AlSb(110)/YPt₃ interface | ML-r2SCAN | interfacial energy -0.21 J/m2
S₃SeSr (Pnma, No. 62) | ML-r2SCAN (remark: without LO-TO splitting) | top zone-centre optical mode 398 cm^-1
Au₃PSr₂ (Pbcn, No. 60) | ML-r2SCAN | plasma frequency 3.01 eV
crystalline TlMo/a-Al₂O₃ interface | ML-r2SCAN (remark: a learned potential made the glass; this method failed a lab check) | effective gate work function φm,eff 3.99 eV
Al₄Pd₈Sb₃TeTi₈ (P2₁/c, No. 14) | ML-r²SCAN, quasi-harmonic to first order | average linear CTE at room temperature (r2SCAN) 9.6 ppm/°C
Zn-Al-In-O glass (cation ratio Zn:Al:In = 65:21:14) | ML-r²SCAN+rVV10 (remark: a learned potential made the glass) | Young's modulus E 100 GPa
BGa₂₄In₇N₃₂ (P4̄3m, No. 215) | ML-r2SCAN (remark: without LO-TO splitting) | top zone-centre optical mode 753 cm^-1
iron-cobalt-boron glass (46 at.% Fe, 29 at.% Co and 25 at.% B) | ML-r2SCAN (remark: a learned potential made the glass) | energy of formation from the elements -0.01 eV atom⁻¹
B₂BaSe₄ (P2₁/c, No. 14) | ML-HSE06 | predicted VBM–CBM gap 3.07 eV
germanium-silicon-selenium glass (35 at.% Ge, 23 at.% Si and 42 at.% Se) | ML-r²SCAN+D3 (remark: a learned potential made the glass) | form. energy -0.10 eV atom⁻¹
B₄Ni₁₁Pt₄Sc₆ (Immm, No. 71) | ML-r2SCAN | formation energy from the elements -0.69 eV atom⁻¹
Au2Tl2Te2Se (C2/m) | ML-r²SCAN+rVV10 | plasma frequency 1.99 eV
Mg-Si-Al-O glass (cation ratio Mg:Si:Al = 41:40:19) | ML-HSE06 (remark: a learned potential made the glass) | predicted Eg (with band tails) 5.33 eV
Al₀.₅In₀.₅P/AlSb₀.₃₇₅P₀.₆₂₅ on a (001) Al₀.₆₈₇₅Ga₀.₃₁₂₅As substrate | ML-HSE06 + SOC (remark: this method failed a lab check) | CBM of AlP₀.₆₂₅Sb₀.₃₇₅ relative to In₀.₅Al₀.₅P -0.09 eV
(211)-oriented Ag₄Pd₂Pr surface (P4₂/mnm, No. 136) | ML-r2SCAN | surface energy σ 1.09 J/m2
(103)-oriented In₃S₆Sc surface (I4₁/amd, No. 141), from the bulk band edges | ML-HSE06 | E_vac − E_VBM 6.88 eV
C₂CeSc (Pm, No. 6) | ML-r²SCAN+rVV10 | predicted VBM–CBM gap 0.00 eV
N₃₂PdSr₁₅Zr₁₆ (I4̄m2, No. 119) | ML-r2SCAN | G-modulus 92 GPa
Ba0.5Sr0.5TiO3/LaAl0.75Sc0.25O3 on LaAlO3(001) | an ML model of a dielectric-dependent hybrid + SOC (remark: this method failed a lab check) | VBM of Ba₀.₅Sr₀.₅TiO₃ relative to LaAl₀.₇₅Sc₀.₂₅O₃ 0.27 eV
CoC₂N₂O₂ homobilayer | ML-r²SCAN+rVV10 (remark: this method failed a lab check) | W_sep 0.319 J/m2
BaSe₄SiSr (Pc, No. 7) | ML-HSE06 | ion-clamped dielectric constant 5.02
(310)-oriented PbS surface (P2₁/m, No. 11) | ML-r²SCAN+rVV10 | E_vac − E_VBM 4.67 eV
Y₀.₅La₀.₅LuO₃/La₀.₅Bi₀.₅In₀.₅Lu₀.₅O₃ on a (001) BaHf₀.₂₅Ge₀.₇₅O₃ substrate | an ML model of a dielectric-dependent hybrid + SOC (remark: this method failed a lab check) | VBM of La₀.₅Y₀.₅LuO₃ relative to La₀.₅Bi₀.₅In₀.₅Lu₀.₅O₃ -0.40 eV
germanium-antimony-tellurium glass (35 at.% Ge, 9 at.% Sb and 56 at.% Te) | ML-r2SCAN (remark: a learned potential made the glass) | static k value 36.6
B₈Be₂Ti₅ (P2/m, No. 10) | ML-r2SCAN | predicted VBM–CBM gap 0.00 eV
amorphous P77Al23 oxynitride with 24% N | ML-r²SCAN+rVV10 (remark: a learned potential made the glass) | energy of formation from the elements -2.15 eV atom⁻¹
(21̄0)-oriented BiFe₃N₂₀O₅₆ surface (P1̄, No. 2) | ML-r²SCAN+rVV10 | surface energy σ 0.23 J/m2
C₁₈H₁₂AsRu₂O₂ (P2₁/c, No. 14) | ML-HSE06 | predicted VBM–CBM gap 2.33 eV
(111)-oriented Heusler Ag₂DyIn surface | ML-r2SCAN | surface energy σ 1.23 J/m2
boron-tellurium glass (43 at.% B and 57 at.% Te) | ML-r2SCAN (remark: a learned potential made the glass) | static k value 13.9
CuEr₂Ge₆ (Amm2, No. 38) | ML-r2SCAN | formation energy from the elements -0.43 eV atom⁻¹
Al₀.₃₇₅Ga₀.₆₂₅As₀.₈₁₂₅P₀.₁₈₇₅/Ga₀.₄₃₇₅Al₀.₅₆₂₅As on a (001) In₀.₁₈₇₅Ga₀.₈₁₂₅As substrate | ML-HSE06 + SOC (remark: this method failed a lab check) | VBM of Al₀.₃₇₅Ga₀.₆₂₅As₀.₈₁₂₅P₀.₁₈₇₅ relative to Al₀.₅₆₂₅Ga₀.₄₃₇₅As 0.08 eV